Learned estimates of DFT results for real and hypothetical materials

- TaV(PO4)3 (P-3m1): ML-r2SCAN+U estimated hydrostatic deformation potential of the gap (dE_g/dlnV) -0.48 eV